Calculated results with some random noise added

1. bcc Ta, substitutional Co on the Ta sublattice diffusing with a Ta vacancy: approximate r2SCAN migration barrier (in all three dimensions) 1.76 eV
2. Hf0.5Zr0.5O2 in hafnia's polar orthorhombic form, with Hf and Zr in alternate (001) planes, interstitially diffusing N with charge +3: approximate HSE06 migration energy (along [1 -1 0]) 0.79 eV
3. AlN [P63mc], Ge_i, q = +4, wurtzite: approximate r2SCAN (remark: In r2SCAN a form with the displaced host atom further from the guest, or the host further rearranged, lies up to 0.5 eV below the lowest compact form) migration barrier (within the (0 0 1) plane) 2.32 eV
4. GeO2 [P42/mnm], Fe interstitial, q = +3, rutile, unpaired electrons: 1: approximate HSE06 (remark: By the program's test, r2SCAN's top is a crossing of two electronic states, and not a smooth saddle; If the spin changes on the way, to 3 unpaired electrons, the barrier in r2SCAN in the smaller cell could be as low as 1.03 eV; If the spin changes on the way, to 5 unpaired electrons, the barrier in r2SCAN could be as low as 0.42 eV; In HSE06 the form with 5 unpaired electrons is 0.19 eV lower, and its own barrier is 0.32 eV) energy barrier for diffusion (excluding formation) (along [0 0 1]) 1.6 eV
5. zinc-blende GaP, interstitial Ru with charge 0, unpaired electrons: 2: approximate r2SCAN migration enthalpy (in all three dimensions) 0.56 eV
6. TiO2 [P42/mnm], In(Ti) diffusing via V(Ti) [-5], rutile: approximate r2SCAN (remark: The guest and the vacancy have formal charges of one sign, so they may repel, and be kept together only by the definition) migration barrier (in all three dimensions) 1.76 eV
7. La2O3 [P-3m1], -2 state of substitutional Sn on the La sublattice diffusing with a La vacancy, hexagonal: approximate HSE06 migration barrier (within the (0 0 1) plane) 1.59 eV
8. BeO [P63mc], substitutional S on the O sublattice diffusing with a O vacancy, q = +2, wurtzite: approximate r2SCAN rate-limiting migration barrier (within the (0 0 1) plane) 1.79 eV
9. GaAs [F-43m], vacancy-assisted Te on As sites (with V_As) in the -2 charge state, zinc-blende: approximate r2SCAN migration barrier (in all three dimensions) 3.11 eV
10. Ga2O3 [C2/m], interstitial As diffusion, β-phase, charge +3: approximate r2SCAN kinetic barrier to long-range diffusion (along [0 1 0]) 1.19 eV
11. MgO [Fm-3m], mobile interstitial Ge in charge state +2, rock-salt: approximate HSE06 long-range migration barrier (in all three dimensions) 1.64 eV
12. zinc-blende AlAs, Co in interstitial configuration in the +1 charge state, unpaired electrons: 2: approximate r2SCAN hopping barrier for long-range diffusion (in all three dimensions) 0.92 eV
13. In2O3 [Ia-3], vacancy-mediated nitrogen diffusion, bixbyite, on O's site, paired with a vacancy of O, charge +1: approximate r2SCAN long-range migration barrier (in all three dimensions) 1.98 eV
14. rock-salt TiC, vacancy-assisted Zn on Ti sites (with V_Ti): approximate r2SCAN (remark: The search reached its limit of time before it had tried every likely hop, so a lower path is likelier than usual; The C atoms round a vacancy of Ti can bond to each other in many ways, of which a search meets only some) hopping barrier for long-range diffusion (in all three dimensions) 5.67 eV
15. Al2O3, +1 state of O-site N with an adjacent O vacancy, corundum: approximate r2SCAN migration barrier (in all three dimensions) 2.87 eV
16. SiO2 [P3221], K migration by the interstitial mechanism, α-quartz, charge +1: approximate r2SCAN migration barrier (along [0 0 1]) 0.44 eV